These calculated values have been blurred a little, so none is exact

formula, symmetry, case, functional, remark, result
α-Al2O3, -, Cl on O's site next to Ga on Al's site, approximate HSE06, -, binding energy (positive if they attract) (Cl_O(+1) + Ga_Al(+1) → Cl_O–Ga_Al(+2)) -0.34 eV
ZrO2, P21/c, "mobile interstitial Ar, q = 0, monoclinic", approximate r2SCAN, -, migration barrier (within the (1 0 0) plane) 1.97 eV
"Hf0.5Zr0.5O2 in hafnia's polar orthorhombic form, with Hf and Zr in alternate (001) planes", -, complex of La at a site normally held by Hf and La occupying one Zr site at nearest-neighbour separation, approximate HSE06, -, transition level below conduction band (0/-2) 4.71 eV
InGaZnO4, P2/m, "single Li atom replacing Zn adjacent to the F_i defect, an ordered alloy", approximate HSE06, Li_Zn–F_i can rearrange into a lower defect; F_i(+1) can rearrange into a lower defect; F_i can rearrange into a lower defect, binding energy (positive if they attract) (Li_Zn(0) + F_i(+1) → Li_Zn–F_i(+1)) 0.7 eV